the interface of CdTe with Hg0.375Cd0.625S0.3125Te0.6875, coherently strained to (001)-oriented CdTe was studied in ML-HSE06+SOC (remark: this method failed a lab check), where its electron barrier from the first layer into the second equals -0.71 eV.
the interface of InAsSb (Sb fraction 0.1875) with AlAsSb (Sb fraction 0.8125), coherently strained to (001)-oriented In0.25Al0.75Sb was studied in ML-HSE06+SOC (remark: this method failed a lab check), where its electron barrier from the first layer into the second equals 1.22 eV.
the interface of Al0.375Ga0.625P0.5Sb0.5 with GaAs0.1875P0.375Sb0.4375, coherently strained to (110)-oriented Ge was studied in ML-HSE06+SOC (remark: this method failed a lab check), where its electron barrier from the first layer into the second equals 0.15 eV.
the interface of AlAsSb (Sb fraction 0.1875) with AlGaAs (Al fraction 0.0625), coherently strained to (001)-oriented GaAs was studied in ML-HSE06+SOC (remark: this method failed a lab check), where its electron barrier from the first layer into the second equals 0.01 eV.
Within ML-HSE06+SOC, the interface of Ge with InGaP (In fraction 0.3125), coherently strained to (001)-oriented GaAs (remark: this method failed a lab check) is found to have an electron barrier from the first layer into the second of 0.26 eV.
Within ML-HSE06+SOC, the interface of InGaAs (In fraction 0.125) with InGaAs (In fraction 0.625), coherently strained to (110)-oriented GaAs (remark: this method failed a lab check) is found to have an electron barrier from the first layer into the second of -0.27 eV.
Within ML-HSE06+SOC, the interface of GaSb with GaSb, coherently strained to (001)-oriented InAs (remark: this method failed a lab check) is found to have an electron barrier from the first layer into the second of 0.00 eV.
Al0.4375Ga0.5625N/In0.375Al0.625N on Al0.5Ga0.5N(0001) was studied in ML-HSE06+SOC (remark: this method failed a lab check), where its electron barrier from the first layer into the second equals -0.98 eV.
the interface of AlGaN (Al fraction 0.6875) with In0.125Al0.75Ga0.125N, coherently strained to (0001)-oriented GaN was studied in ML-HSE06+SOC (remark: this method failed a lab check), where its electron barrier from the first layer into the second equals -0.36 eV.
the interface of InGaAs (In fraction 0.375) with In0.25Ga0.75As0.25Sb0.75, coherently strained to (001)-oriented GaAs was studied in ML-HSE06+SOC (remark: this method failed a lab check), where its electron barrier from the first layer into the second equals 0.34 eV.
Within ML-HSE06+SOC, the interface of InGaP (In fraction 0.375) with InAlP (In fraction 0.5625), coherently strained to (110)-oriented In0.55Ga0.45As (remark: this method failed a lab check) is found to have an electron barrier from the first layer into the second of 0.39 eV.
the interface of InGaAs (In fraction 0.8125) with In0.4375Ga0.5625As0.0625P0.9375, coherently strained to (001)-oriented InP was studied in ML-HSE06+SOC (remark: this method failed a lab check), where its electron barrier from the first layer into the second equals 0.61 eV.